Predictions of a model fitted to DFT for known or invented materials (not simulated directly).

Formula & Space group & Functional & Remark & Predicted least direct gap [eV] \\
\hline
Tl2Ba2Te3 & R-3m, no. 166 & ML-r2SCAN+rVV10 & - & 1.85 \\
CuGaSnSiAs4 & I-4 & ML-hybrid DFT (HSE06) & - & 0.91 \\
K2As2O3F6 & Pnma & ML-hybrid DFT (HSE06) & - & 5.84 \\
TiAsO4 & Pnma, no. 62 & ML-hybrid DFT (HSE06) & - & 3.75 \\
Ca3Si2O7 & Cmc2_1, no. 36 & ML-GW (G0W0 from r2SCAN) & - & 7.59 \\
Tl7Sc9O24 & P-1, no. 2 & ML-DFT (r2SCAN) & - & 1.57 \\
Pb2Pt3Se4S4 & Pbam, no. 55 & ML-hybrid DFT (HSE06) & - & 1.25 \\
S11H8FP3O & Pc, no. 7 & ML-r2SCAN+rVV10 & - & 3.34 \\
KH2VO4 & P21/c & ML-DFT (r2SCAN) & - & 3.96 \\
Bi2ZnRuO6 & P2_1, no. 4 & ML-DFT (r2SCAN) & - & 0.52 \\
Sr4PSe2Cl & I4/mmm, no. 139 & ML-hybrid DFT (HSE06) & - & 2.01 \\
PuUNi2Ag2F13 & P4/m & ML-r2SCAN+U & - & 0.43 \\
B2VCl5F & I4mm, no. 107 & ML-r2SCAN+U+rVV10 & - & 2.90 \\
Na3TeF & Pm-3m, no. 221 & ML-hybrid DFT (HSE06) & - & 3.52 \\
Cd3Ga2S6 & Fdd2 & ML-hybrid DFT (HSE06) & - & 2.71 \\
Mg3O2Se & P6_3/mcm, no. 193 & ML-DFT (r2SCAN) & - & 2.81 \\
Li3Zr3Tl3RhBr21 & P-1, no. 2 & ML-hybrid DFT (HSE06) & - & 2.78 \\
Bi2F7 & Imma, no. 74 & ML-hybrid DFT (HSE06) & - & 1.06 \\
C17H13NO & P-1 & ML-GW (G0W0 from r2SCAN) & - & 4.26 \\
CsYMgCl6 & P312, no. 149 & ML-hybrid DFT (HSE06) & - & 6.76 \\
Mn3Se2S & P-6m2, no. 187 & ML-r2SCAN+rVV10 & - & 1.40 \\
K3RbPr8S8I3F9 & C2/c, no. 15 & ML-DFT (r2SCAN) & 4f levels left out & 2.59 \\
YGaI3Cl & P-4, no. 81 & ML-r2SCAN+rVV10 & - & 2.55 \\
MgCdSeS & R3m & ML-r2SCAN+rVV10 & - & 1.78 \\